Output of a DFT surrogate for known or invented materials (not first-principles results)

1. Sc2Ti3Te2 [C2/m]: ML-r2SCAN elastic tensor component C44 57.8 GPa
2. Ti3CrGe2C2 [P3m1]: ML-r2SCAN elastic tensor component C44 131.1 GPa
3. Ga2SO4(SeO3)2 [Pnma]: ML-r2SCAN elastic tensor component C44 29.7 GPa
4. La2Co2Ge2C [C2/m]: ML-r2SCAN elastic tensor component C44 60.7 GPa
5. Ca2ThZn4Si3 [P-4m2]: ML-r2SCAN elastic tensor component C44 47.0 GPa
6. C20H17NO8S2 [P1]: ML-r²SCAN+rVV10 elastic tensor component C44 6.0 GPa
7. TePtGa5 [R3m]: ML-r2SCAN elastic tensor component C44 18.4 GPa
8. SnSeS [P213]: ML-r²SCAN+rVV10 elastic tensor component C44 17.1 GPa
9. Pr3InFe [Pm-3m]: ML-r²SCAN+rVV10 elastic tensor component C44 25.9 GPa
10. YAg3Al5 [Cmcm]: ML-r2SCAN elastic tensor component C44 37.5 GPa
11. Ba2GdCu4O8 [Cmmm]: ML-r2SCAN elastic tensor component C44 28.5 GPa
12. BaIn2Ge2 [P-3m1]: ML-r2SCAN elastic tensor component C44 29.1 GPa
13. La2FeHoO6 [C2]: ML-r²SCAN+U elastic tensor component C44 70.6 GPa
14. CuCo3Si2Se8 [Imm2]: ML-r2SCAN elastic tensor component C44 51.3 GPa
15. Ba2HfSe3Te [Immm]: ML-r²SCAN+rVV10 elastic tensor component C44 16.4 GPa
16. LiNbCr [Imma]: ML-r2SCAN elastic tensor component C44 42.8 GPa